Crystal, Symmetry, Theory, Predicted VBM–CBM gap [eV]
monoclinic Bi10 Hf1 Se1 Te3 Y12, C2/m, ML-r2SCAN+rVV10, 0.00